The numbers that follow are not calculations or measurements: all are machine-learned estimates of what the specified method would give. Some random noise has been added.

If ML-HSE06 is used for Pt at an interstitial site trapped by a dopant-vacancy complex of composition B2V in Ge, the resulting sequential binding energy (energy with which the preformed neutral cluster holds one further neutral interstitial) is about 4.2 eV.
With the ML-HSE06 functional, the pair dissociation energy (energy needed to split the neutral pair into isolated neutral defects) for the nearest-neighbour configuration of an extra N atom between lattice sites and O occupying one Si site in SiGe works out to 1.53 eV.
Our ML-r2SCAN estimate of the energy of segregation (dopant at the optimal interface site minus dopant in the semiconductor) for one In atom in place of a host Si atom at the interface that Si(001) forms with La5Si3 (relaxed from COD 1531377) (remark: an idealized interface) is -1.2 eV.
The ML-HSE06 binding energy (drop in energy from two distant neutral defects to one neutral pair) for the Nb_Ge substitutional defect in the first coordination shell of Co at an interstitial site in germanium is about 1.1 eV.
If you need the pair binding energy (neutral charge states, negative if unbound) for the Hf interstitial paired with a single Ca atom replacing Zr at nearest-neighbour distance in Hf0.5Zr0.5O2 in hafnia's polar orthorhombic form, with Hf and Zr in alternate (001) planes, ML-HSE06 gives about 6.68 eV.
Here the solute segregation energy (energy with the dopant at its preferred interface site less that with it in the semiconductor) for the Ga_Si substitutional defect at the interface of SiGe(001) with an overlayer of Eu (bcc) (remark: an idealized interface) is given by ML-r2SCAN as -1.3 eV.
The short answer is that the ML-r2SCAN solute segregation energy (energy with the dopant at its preferred interface site less that with it in the semiconductor) for substitutional Sn on the Ge site at the plane of contact between Pb and Ge(001) (remark: an idealized interface) is -0.4 eV.
Density functional theory with ML-HSE06 puts the defect-pair binding energy for substitutional Ca and one Y atom in place of a host Si atom in adjacent positions in the Si lattice (remark: all defects neutral) at 2.6 eV.
With ML-r2SCAN, the best-site segregation energy for the Mo interstitial at the interface of VPt on SiGe(110) (remark: an idealized interface) is about -2.3 eV.
In this work, the pair stabilization energy (energy saved by combining two neutral defects into a neutral complex) for Re substituting for Si directly beside Hf at a site normally held by Si in SiGe, ordered as zinc blende (the real alloy is random) at the ML-HSE06 level is 0.4 eV.
Going by ML-r2SCAN+rVV10, the work of separation (relaxed, with the impurity staying on whichever surface gives the lower energy) for the Ta(110)/CaF2(111) (fluorite structure) interface with 3.1 atoms/nm² of B (remark: this method failed a lab check: a work of adhesion's change between two substrates) should be 0.8 J/m².
The ML-HSE06 data give the binding energy (cost of moving the two defects far apart, all species neutral) for Hf0.5Zr0.5O2 in hafnia's polar orthorhombic form, with Hf and Zr in alternate (001) planes containing one Al atom in place of a host Zr atom and an extra Mn atom between lattice sites as nearest neighbours as about 5.3 eV.
For an interface between Pt3Si (cementite type) and Ge(001) containing a single C interstitial (remark: an idealized interface), the ML-r2SCAN interfacial segregation energy is -1.9 eV.
According to ML-HSE06, the neutral-pair binding energy (positive when the pair is more stable than its separate neutral parts) for the Cu interstitial with the vanadium-on-Si substitution as its nearest neighbour in SiGe, ordered as zinc blende (the real alloy is random) equals 0.98 eV.
In the ML-HSE06 description of the nearest-neighbour configuration of Cl on the O sublattice and Ti on the Ge sublattice in quartz-type GeO2, the neutral complex binding energy is about 1.08 eV.
Modelling In(101) bonded to Hf-ended aluminium diboride-type HfB2(0001) with C at a coverage of 0.75 ML in between (remark: this method has passed no lab check, and failed one on pairs that react) with ML-r2SCAN+rVV10, one finds that the relaxed adhesion energy (work per area to split the interface, minimized over which surface keeps the impurity) is 2.28 J/m².
